# Surrogate-model predictions for materials that may not exist

Task: estimate the ML-r2SCAN+rVV10 with HSE06 band edges result for TiO2-ended SrTiO₃(001) with an Au(001) overlayer.
Answer: n-type Schottky barrier 0.7 eV

Task: estimate the ML-r2SCAN+rVV10 with HSE06 band edges result for YVO₄(110) with a Fe(110) overlayer.
Answer: n-type Schottky barrier 0.4 eV

Q: What does ML-r2SCAN+rVV10 with HSE06 band edges give for K(110) on AlF3(01−12) (rhombohedral trifluoride structure)?
A: The n-type Schottky barrier is 1.5 eV.

Q: What does ML-r2SCAN+rVV10 with HSE06 band edges give for YVO₄(100) with an In(101) overlayer?
A: The n-type Schottky barrier is 0.2 eV.

Task: estimate the ML-r2SCAN+rVV10 with HSE06 band edges result for SrSnO₃(001) with a V(110) overlayer.
Answer: n-type Schottky barrier -0.2 eV

Q: What does ML-r2SCAN+rVV10 with HSE06 band edges give for NaF(001) with an Ag(001) overlayer?
A: The n-type Schottky barrier is 4.0 eV.

Q: What does ML-r2SCAN+rVV10 with HSE06 band edges give for TiAl(101) on Al-ended LiAlO2(101) (γ-LiAlO2 structure)?
A: The n-type Schottky barrier is 2.6 eV.

Task: estimate the ML-r2SCAN+rVV10 with HSE06 band edges result for rutile-structured TiO₂(100) with a CuZn(110) overlayer.
Answer: n-type Schottky barrier 0.3 eV

Task: estimate the ML-r2SCAN+rVV10 with HSE06 band edges result for Y₂Si₂O₇(111) with a Pt₃Sn(111) overlayer.
Answer: n-type Schottky barrier 3.2 eV

Q: What does ML-r2SCAN+rVV10 with HSE06 band edges give for Ta₂O₅(110) with a Ti(0001) overlayer?
A: The n-type Schottky barrier is 0.6 eV.

Task: estimate the ML-r2SCAN+rVV10 with HSE06 band edges result for ThO₂(110) with a CoAl(110) overlayer.
Answer: n-type Schottky barrier 3.1 eV

Q: What does ML-r2SCAN+rVV10 with HSE06 band edges give for NaCl(001) with a Zn(0001) overlayer?
A: The n-type Schottky barrier is 3.1 eV.

Q: What does ML-r2SCAN+rVV10 with HSE06 band edges give for BeO(112̄0) with a Sr(001) overlayer?
A: The n-type Schottky barrier is 3.4 eV.

Task: estimate the ML-r2SCAN+rVV10 with HSE06 band edges result for MgSiN₂(010) with an Al(111) overlayer.
Answer: n-type Schottky barrier 2.4 eV

Q: What does ML-r2SCAN+rVV10 with HSE06 band edges give for LaGaO₃(120) with a TiN(001) overlayer?
A: The n-type Schottky barrier is 1.4 eV.

Q: What does ML-r2SCAN+rVV10 with HSE06 band edges give for Zr-ended CaZrO₃(010) with a Cu(111) overlayer?
A: The n-type Schottky barrier is 2.3 eV.

Task: estimate the ML-r2SCAN+rVV10 with HSE06 band edges result for CoAl(110) on Sr-ended SrHfO3(101) (orthorhombic perovskite structure).
Answer: n-type Schottky barrier 2.3 eV

Q: What does ML-r2SCAN+rVV10 with HSE06 band edges give for Sc(0001) on ZnF2(100) (rutile structure)?
A: The n-type Schottky barrier is 0.8 eV.

Task: estimate the ML-r2SCAN+rVV10 with HSE06 band edges result for La-ended La₂SiO₅(010) with an Au(001) overlayer.
Answer: n-type Schottky barrier 3.3 eV

Task: estimate the ML-r2SCAN+rVV10 with HSE06 band edges result for LiYF₄(112) with an Al(001) overlayer.
Answer: n-type Schottky barrier 3.5 eV

Task: estimate the ML-r2SCAN+rVV10 with HSE06 band edges result for Fe(110) on BaO(110) (rock salt structure).
Answer: n-type Schottky barrier 0.1 eV

Task: estimate the ML-r2SCAN+rVV10 with HSE06 band edges result for Cu(111) on ZrO2(101) (tetragonal zirconia structure).
Answer: n-type Schottky barrier 1.7 eV

Q: What does ML-r2SCAN+rVV10 with HSE06 band edges give for LaScO₃(001) with a Cu(111) overlayer?
A: The n-type Schottky barrier is 2.5 eV.

Task: estimate the ML-r2SCAN+rVV10 with HSE06 band edges result for NaF(001) with a Sb(0001) overlayer.
Answer: n-type Schottky barrier 4.8 eV